Estimates, from a fitted model

For each compound: ML-estimated Debye characteristic temperature [K]; ML-estimated average atomic volume [Å^3]; ML-estimated modulus of rigidity [GPa]; ML-estimated Young's modulus [gigapascals]
PdSb<sub>3</sub>Sr 204 26 23 64
Ca<sub>5</sub>Ir<sub>3</sub> 217 24 26 67
RuSiYb 259 17.6 49 127
Cr5CuI3O7 311 15.8 34 87
BiPrTe 195 31 31 80
P<sub>2</sub>V<sub>3</sub> 544 13.1 110 273
B<sub>10</sub>La<sub>2</sub>Ni 738 10.6 140 328
RbSi2Bi2 169 32 16 40.5